Approximate values: calculated results with some random noise added.

The short answer is that the approximate HSE06 + SOC valence band discontinuity ΔE_v (positive if higher in the first layer) for the CdxMg1−xTe (x = 0.75)/Hg0.3125Cd0.625Mg0.0625Te interface, pseudomorphic on CdTe(001) is -0.3 eV.
With approximate HSE06 + SOC, the valence band discontinuity ΔE_v (positive if higher in the first layer) for GaAs/Ge0.9375Sn0.0625 on Ge(110) is about -0.64 eV.
Approximate HSE06 + SOC predicts the valence band discontinuity ΔE_v (positive if higher in the first layer) for the Hg0.6875Cd0.3125S0.8125Se0.1875/MgSe interface, pseudomorphic on GaSb(001) to be 0.94 eV.
Our approximate dielectric-dependent hybrid + SOC estimate of the valence band discontinuity ΔE_v (positive if higher in the first layer) for the BiScO3/SrSnO3 interface, pseudomorphic on SrSnO3(001) is about 1.31 eV.
Going by approximate HSE06 + SOC, the valence band discontinuity ΔE_v (positive if higher in the first layer) for GaAs0.875Sb0.125/InAs on InP(001) should be about -0.09 eV.
This section concerns the In0.5Al0.5As0.75P0.25/InP interface, pseudomorphic on InP(001), whose valence band discontinuity ΔE_v (positive if higher in the first layer) in approximate HSE06 + SOC is 0.05 eV.
Evaluating the valence band discontinuity ΔE_v (positive if higher in the first layer) for the InAs/Al0.625Ga0.375As0.125Sb0.875 interface, pseudomorphic on InAs(001) with approximate HSE06 + SOC gives about -0.41 eV.
Method: approximate HSE06 + SOC; property: valence band discontinuity ΔE_v (positive if higher in the first layer); structure: the In0.875Al0.125As0.1875P0.8125/In0.625Al0.375As0.9375P0.0625 interface, pseudomorphic on InP(110); value: -0.08 eV.
